Neural-network predictions for real and hypothetical materials (not simulated directly):

amorphous Sr0.9Hf0.1Se1.1 on Si was studied in ML-r2SCAN with hybrid band edges (remark: a learned potential made the glass; this method failed a lab check), where its electron barrier equals 1.2 eV.
a crystalline Ti3ZrN4 gate electrode on SiO2 was studied in ML-DFT (r2SCAN) (remark: a learned potential made the glass; this method failed a lab check), where its effective work function equals 3.4 eV.